{"compound": "GaOCl", "space_group": "Pca21", "system": "O vacancy, in the growth that favours it most", "method": "ML-r2SCAN with HSE06 band edges", "remark": "further charges may be stable", "formation energy with the Fermi level at midgap [eV]": 0.8}
{"compound": "SrCd4Se8", "space_group": "R-3m", "method": "ML-r2SCAN+rVV10", "formation energy [eV per atom]": -0.7}
{"compound": "Ca2ErNbO6", "space_group": "Fm-3m", "method": "ML-r²SCAN", "shear modulus G [GPa]": 78}
{"compound": "cubic Ag(111) on hexagonal Tc(10-10)", "method": "ML-r2SCAN+rVV10", "remark": "this method failed a lab check", "work of separation per unit area [J m⁻²]": 2.9}
{"compound": "CeHfSnS3O3(001) slab", "space_group": "Pbca", "system": "from the bulk band edges", "method": "ML-r²SCAN", "E_vac − E_VBM [eV]": 6.6}
{"compound": "1L GaTe/HfTe2 interface", "method": "ML-r2SCAN+rVV10 with HSE06 band edges", "remark": "this method failed a lab check", "electron Schottky barrier [eV]": 1.3}
{"compound": "MnAuAl2(102) slab", "space_group": "P4/mmm", "method": "ML-r²SCAN", "E_vac − E_F [eV]": 4.6}
{"compound": "MnB2", "space_group": "P6/mmm", "system": "(11-23) surface", "method": "ML-r²SCAN", "surface energy per unit area [J m⁻²]": 2.1}
{"compound": "Fm-3m LaN(100) on P4/nmm LaOCl(001)", "method": "ML-r2SCAN+rVV10 with HSE06 band edges", "valence-band edge of LaN above that of LaOCl [eV]": 4.5}
{"compound": "Ag2MgSiTeS3", "space_group": "Cm", "system": "Si vacancy, growth conditions most conducive to defect formation", "method": "ML-r2SCAN with HSE06 band edges", "remark": "further charges may be stable", "formation energy with the Fermi level at midgap [eV]": 2.3}
{"compound": "BiCaO2F", "space_group": "Pnma", "method": "ML-r2SCAN+rVV10", "bulk modulus [GPa]": 54}
{"compound": "C10H12IN3Se6Ti", "space_group": "P21/m", "method": "ML-r2SCAN+rVV10", "effective mass of a hole (m*_h) [m₀]": 2.8}